Surrogate-model predictions

* HoAs (100) deposited on Al (100): surrogate r²SCAN+rVV10 separation work 1.3 J/m2